Machine-learning estimates, not calculations

1. orthorhombic VB(111)/orthorhombic ScGe(010) stack: ML-estimated r2SCAN+rVV10 ideal work of separation 2.85 J m⁻²
2. rhombohedral KNdS₂(101̄4)/tetragonal Cu₂ZnSiTe₄(110) stack: ML-estimated r2SCAN+rVV10 ideal work of separation 0.49 J m⁻²